silicon(111) covered by palladium diarsenide / ML-r2SCAN with HSE06 band edges (remark: this method failed a lab check) / n-type SBH: 0.62 eV
diamond(100) covered by Yb3Ge5 / ML-r2SCAN with HSE06 band edges (remark: this method failed a lab check) / n-type SBH: 4.47 eV